Machine-learning estimates, not calculations

ML-predicted r²SCAN+rVV10 predicts that I4/mmm ZrH2(101) on P6/mmm LaGa2(0001) has a work of separation of 2.1 J/m². ML-predicted r²SCAN+rVV10 gives hexagonal AlB2 (10-11) deposited on hexagonal NbN (10-12) a work of separation of 3.5 J/m². ML-predicted r²SCAN+rVV10 gives tetragonal NiSi3P4 (102) deposited on rhombohedral Al2O3 (01-12) a work of separation of 0.7 J/m². ML-predicted r²SCAN+rVV10 predicts that orthorhombic Cr3C2 (100) deposited on trigonal BaSb2O6 (10-12) (remark: this method failed a lab check: work of separation) has a work of separation of 2.8 J/m². ML-predicted r²SCAN+rVV10 gives rock-salt TbTe (100) deposited on hexagonal Be (0001) a work of separation of 1.3 J/m². ML-predicted r²SCAN+rVV10 predicts that hcp Lu (10-11) deposited on tetragonal TiSb2 (101) has a work of separation of 2.6 J/m². ML-predicted r²SCAN+rVV10 predicts that trigonal Ti3O (0001) deposited on cubic LaMg2 (100) has a work of separation of 2.7 J/m². ML-predicted r²SCAN+rVV10 gives the rock salt-structured KBr (110)/Pb (001) interface (remark: this method failed a lab check: a work of adhesion's change between two substrates) a work of separation of 0.3 J/m². ML-predicted r²SCAN+rVV10 gives P63/mmc Cr2AlC(10-10) on Fm-3m AgBr(110) (remark: this method failed a lab check: work of separation) a work of separation of 0.9 J/m². ML-predicted r²SCAN+rVV10 gives the rutile-structured ZnF2 (100)/Rh (111) interface (remark: this method has passed no lab check, and failed one on pairs that react) a work of separation of 0.6 J/m². ML-predicted r²SCAN+rVV10 predicts that α-MoGe2 (001) deposited on tetragonal TiGa3 (112) has a work of separation of 2.9 J/m². ML-predicted r²SCAN+rVV10 predicts that Pmmn CuTe(001) on P6/mmm ZrB2(0001) has a work of separation of 2.2 J/m².